These calculated values have been blurred a little, so none is exact.

We consider Li (interstitial) at the boundary between the Si0.5Ge0.5 layer and the underlying Si(110) (0.6×10¹⁴ cm⁻²) (remark: the alloy is an ordered stand-in), for which the approximate r²SCAN interface segregation energy with respect to a bulk-like site in Si0.5Ge0.5 is 0.02 eV.
As for Si on Ga's site next to a vacancy of In in InGaZnO4 (P2/m, an ordered alloy) (remark: Si_Ga–v_In(0) can rearrange into a lower defect; Si_Ga–v_In can rearrange into a lower defect), the metastable E_CBM - E(0/−) with approximate HSE comes out at 2.4 eV.
We consider β-ThCl4(001) on a P-AuBr(001) substrate, for which the approximate r2SCAN+rVV10 with HSE06 band edges CBO (ThCl4 relative to AuBr) is 0.9 eV.
The pair binding energy for neutral pair from neutral constituents (positive means attraction) for N_{O}–Mg_{Si} in α-quartz silicon dioxide (No. 154) (remark: Mg_Si–N_O can rearrange into a lower defect; the host may rearrange around Mg_Si(0)), according to approximate HSE, is 2.9 eV.
For a system consisting of Cl as an interstitial at the interface of AlN on GaN(0001) (2.85×10¹⁴ per cm²), the approximate r²SCAN interface segregation energy with respect to a bulk-like site in AlN is about -0.51 eV.
The approximate HSE functional places the pair binding energy for neutral pair from neutral constituents (positive means attraction) for Zr_{Hf}–F_{O} in monoclinic hafnia (No. 14) at 0.34 eV.
For Si in place of Al or Ga at the interface of Al0.5Ga0.5As on GaAs(001) (0.78×10¹⁴ per cm²), the interface segregation energy with respect to a bulk-like site in Al0.5Ga0.5As at the approximate r²SCAN level of theory is -0.02 eV.
The approximate r²SCAN functional places the solute–vacancy binding energy Eb (Eb > 0 for attraction) for Cu-vacancy-assisted migration of Cu-site Si in fcc copper at about 0.14 eV.
As for zinc substituted for germanium or silicon at the interface of Si0.75Ge0.25 grown on Si(110) (1.19×10¹⁴ cm⁻²) (remark: the alloy is an ordered stand-in), the E(impurity in Si0.75Ge0.25) − E(impurity in Si) with approximate r²SCAN comes out at -0.20 eV.
In this work, the migration barrier for 3D percolation for F interstitial migration in bixbyite scandia (q = -1) at the approximate HSE level is about 1.95 eV.
Entry for Ru interstitial migration in 4H-silicon carbide (q = +2): approximate r²SCAN activation barrier for 3D migration (upper bound) = about 3.9 eV.
We consider Vac_{Se}–Al_{Zn} in cubic zinc(II) selenide, for which the approximate r²SCAN E(3+/+) - E_VBM is 0.03 eV.
If you need the ΔG_seg (bulk → GB) for titanium containing dissolved silicon at 400 kelvin, approximate r²SCAN gives -0.06 eV.
Checked the approximate HSE pair binding energy for neutral pair from neutral constituents (positive means attraction) for S_{C}–As_{C} in diamond (carbon) (remark: As_C–S_C(0) has rearranged away from the named sites; the host may rearrange around As_C–S_C(0)) and got about 2.7 eV.
Evaluating the ΔG_seg (bulk → GB) for silver containing dissolved calcium at 400 kelvin with approximate r²SCAN gives -0.19 eV.
The approximate r2SCAN (Ansatz, relaxing) functional places the ΔE_seg per defect for a Σ13(510) grain boundary in molybdenum with one sulfur atom occupying interstice 1 and another replacing the host atom at the compressed site at -2.77 eV.
